Values estimated by a neural network for real and hypothetical materials (not first-principles results)

ML-r2SCAN run on As2Ba9Se6 (space group C2/m, monoclinic), at 300 K finished: lattice thermal conductivity κL for 100 nm grains = 1.40 W/m·K
ML-r²SCAN+rVV10 run on Cu2HgSeSrTe3 (space group P2/c, monoclinic), at 300 K finished: lattice thermal conductivity κL for 100 nm grains = 0.49 W/m·K
ML-r2SCAN run on RbHg2F5 (space group Imma), at 300 K finished: lattice thermal conductivity κL for 100 nm grains = 0.81 W/m·K
ML-r2SCAN run on S3ScTi (space group P-1, triclinic), at 300 K finished: lattice thermal conductivity κL for 100 nm grains = 3.56 W/m·K
ML-r²SCAN+rVV10 run on Al2H4Li2O8 (space group P2_1/c, monoclinic), at 300 K finished: lattice thermal conductivity κL for 100 nm grains = 5.6 W/m·K
ML-r²SCAN+U run on Ba6Ni5O15 (space group R32, rhombohedral), at 300 K finished: lattice thermal conductivity κL for 100 nm grains = 1.72 W/m·K
ML-r2SCAN run on O14P4Rh2Sr (space group P-1, triclinic), at 300 K finished: lattice thermal conductivity κL for 100 nm grains = 2.44 W/m·K
ML-r2SCAN run on AlB3O7Sr (space group Cmme, orthorhombic), at 300 K finished: lattice thermal conductivity κL for 100 nm grains = 7.6 W/m·K
ML-r²SCAN+rVV10 run on Se3Sr (space group Pc, monoclinic), at 300 K finished: lattice thermal conductivity κL for 100 nm grains = 0.51 W/m·K
ML-r2SCAN run on ScAlF6 (space group R-3), at 300 K finished: lattice thermal conductivity κL for 100 nm grains = 5.0 W/m·K
ML-r2SCAN run on BaLa2MnSe5 (space group I4/mcm, tetragonal), at 300 K finished: lattice thermal conductivity κL for 100 nm grains = 0.76 W/m·K
ML-r²SCAN+rVV10 run on Cs12F7Na6Rh3S6 (space group P2_1/m, monoclinic), at 300 K finished: lattice thermal conductivity κL for 100 nm grains = 0.49 W/m·K